Surrogate-model predictions

At the ML-r2SCAN+rVV10 level, rhombohedral B13C2 (01-12) on HfO2 (011) (Pbca) (remark: this method failed a lab check: work of separation) shows a work of separation (WoS) of 3 J/m².
At the ML-r2SCAN+rVV10 level, mullite-type Bi2Al4O9 (010) on hexagonal Si3N4 (10-10) shows a work of separation (WoS) of 2.6 J/m².
At the ML-r2SCAN+rVV10 level, MgCu2-type YNi2 (111) on tetragonal Ta3B2 (110) shows a work of separation (WoS) of 4 J/m².
According to ML-r2SCAN+rVV10, Fm-3m Ir2P(111) on I4/m Ti5Se4(110) has a work of separation (WoS) of 2.1 J/m².
At the ML-r2SCAN+rVV10 level, orthorhombic GeS (100) on cubic SrCl2 (111) shows a work of separation (WoS) of 0.3 J/m².
At the ML-r2SCAN+rVV10 level, cubic Cu3Au (100) on cubic Co2MnGa (100) shows a work of separation (WoS) of 3.7 J/m².
At the ML-r2SCAN+rVV10 level, monoclinic ZrTe3 (001) on tetragonal Cs2HgO2 (001) (remark: this method failed a lab check: work of separation) shows a work of separation (WoS) of 0.3 J/m².
According to ML-r2SCAN+rVV10, A15 W (111) on chalcopyrite MgGeAs2 (100) (remark: this method failed a lab check: work of separation) has a work of separation (WoS) of 3.8 J/m².
According to ML-r2SCAN+rVV10, hexagonal YCu5 (10-10) on monoclinic CuAl (10-1) has a work of separation (WoS) of 3.2 J/m².
At the ML-r2SCAN+rVV10 level, orthorhombic BaCO3 (001) on rhombohedral MgPSe3 (0001) shows a work of separation (WoS) of 0.3 J/m².
According to ML-r2SCAN+rVV10, orthorhombic CdP2 (110) on orthorhombic AlGaN2 (100) [wurtzite (11-20)] has a work of separation (WoS) of 0.9 J/m².
At the ML-r2SCAN+rVV10 level, cubic K2SnCl6 (110) on cubic ThO2 (110) shows a work of separation (WoS) of 0.4 J/m².
According to ML-r2SCAN+rVV10, bct In (101) on 1:2 ordered perovskite Ba3MgNb2O9 (01-11) (remark: this method failed a lab check: work of separation) has a work of separation (WoS) of 0.8 J/m².
At the ML-r2SCAN+rVV10 level, tetragonal Th2N2Te (103) on cubic CsCl (110) shows a work of separation (WoS) of 0.4 J/m².
According to ML-r2SCAN+rVV10, cubic TiN (100) on rhombohedral MoB2 (10-14) has a work of separation (WoS) of 2.3 J/m².
According to ML-r2SCAN+rVV10, orthorhombic Zr2Se (010) on rhombohedral Sb2Te2Se (0001) (remark: this method failed a lab check: work of separation) has a work of separation (WoS) of 1.8 J/m².
At the ML-r2SCAN+rVV10 level, γ-Ni (110) on tetragonal RuIn3 (101) (remark: this method failed a lab check: work of separation) shows a work of separation (WoS) of 3.1 J/m².
At the ML-r2SCAN+rVV10 level, rhombohedral MoB2 (10-14) on cubic GaAs (110) (remark: this method failed a lab check: work of separation) shows a work of separation (WoS) of 1.5 J/m².
At the ML-r2SCAN+rVV10 level, P63/mmc Co(10-10) on P-6m2 LiPd(10-11) shows a work of separation (WoS) of 2.7 J/m².
According to ML-r2SCAN+rVV10, Aea2 Si2CN4(100) on P-3m1 ZrSe2(0001) has a work of separation (WoS) of 0.3 J/m².
According to ML-r2SCAN+rVV10, cubic TbHg (111) on cubic PbTe (110) (remark: this method failed a lab check: work of separation) has a work of separation (WoS) of 1.8 J/m².
According to ML-r2SCAN+rVV10, Ibam SiS2(010) on Pnma CuSbS2(001) has a work of separation (WoS) of 0.3 J/m².
At the ML-r2SCAN+rVV10 level, tetragonal ZrSiS (001) on trigonal Ti6O (0001) shows a work of separation (WoS) of 3.1 J/m².
At the ML-r2SCAN+rVV10 level, D0a Cu3Al (100) on 3C-Ag (110) shows a work of separation (WoS) of 2.3 J/m².